These calculated values have been blurred a little, so none is exact.

In this work, the valence band offset (HfSe2 relative to HfS2) for the HfS2/HfSe2 vdW heterojunction (remark: this method failed a lab check: barrier for holes) at the approximate r²SCAN+rVV10 with HSE06 band edges level is about 0.9 eV.
Estimated migration energy along [0 1 0] for Si migration by the interstitial mechanism in InGaZnO4 (P2/m, ordered crystalline, charge +4) (remark: In r2SCAN a form with the displaced host atom further from the guest, or the host further rearranged, lies up to 0.4 eV below the lowest compact form) (approximate r2SCAN meta-GGA): about 2.0 eV.
The approximate r²SCAN+rVV10 with HSE06 band edges number for the conduction band offset (BiOBr relative to MoTe2) of the BiOBr/MoTe2 vdW heterojunction is -0.96 eV.
For a system consisting of diffusion of the Ag_Co-V_Co complex in hcp Co, the approximate r2SCAN meta-GGA maximum saddle-point energy of jumps in which the solute moves is about 0.8 eV.
Property: upper bound on the 3D migration barrier; system: Au migration by the interstitial mechanism in LiTaO3 (R3c, rhombohedral, charge +1) (remark: The r2SCAN search in 80 sites also met a path whose top is at only about 1.3 eV); approximate r2SCAN meta-GGA value: 2.05 eV.
The table lists the approximate HSE06 hybrid DFT energy barrier for three-dimensional migration for Na_i migration in 3C-SiC (q = +1) as 1.97 eV.
For the P4_2/mnm SnO2 (110)/F-43m SiC (110) heterojunction, the approximate r²SCAN+rVV10 with HSE06 band edges valence band offset (SnO2 relative to SiC) is about -1.49 eV.
We consider Sb substituting for Si at the interface between GaP and the Si(001) substrate (2D concentration of 1.69×10¹⁴ atoms per cm²), for which the approximate r2SCAN meta-GGA segregation energy from bulk Si is 0.04 eV.
With exchange and correlation described by approximate HSE06 hybrid DFT, the metastable donor ionization energy (+1/0) for interstitial H in α-Al2O3 (R-3c) is 1.40 eV.
Modelling the fluorine interstitial at the interface between Al0.25Ga0.75N and the GaN(0001) substrate (2D concentration of 0.95×10¹⁴ atoms per cm²) with approximate r2SCAN meta-GGA, one finds that the segregation energy E_seg from the Al0.25Ga0.75N interior is -0.1 eV.
Within approximate r²SCAN+rVV10, the unrelaxed work of adhesion for the Ru (0001)/1L PtSe2 junction comes to about 1.66 J m⁻².
For the Cd impurity in Co at T = 700 K, approximate r2SCAN meta-GGA gives the strongest segregation energy as -0.92 eV.
Using approximate HSE06 hybrid DFT, we find that the charge-state transition level (−1/−2) referenced to the VBM for Ga on Ge's site next to Ga on Ge's site in diamond-cubic Ge (Fd-3m) (remark: Ga_Ge–Ga_Ge(-1) may not be converged) is about -0.08 eV.
Next is the complex formed by substitutional aluminum on the zinc site and substitutional sodium on the zinc site (Al_Zn–Na_Zn) in zincblende ZnS, where approximate HSE06 hybrid DFT puts the pair binding energy (neutral pair from neutral constituents, energy cost of separating the pair) at about 3.32 eV.
The approximate HSE06 hybrid DFT prediction for the pair binding energy (neutral pair from neutral constituents, energy cost of separating the pair) of the complex formed by substitutional calcium on the lanthanum site and substitutional silicon on the aluminum site (Ca_La–Si_Al) in rhombohedral LaAlO3 is about 5.5 eV.
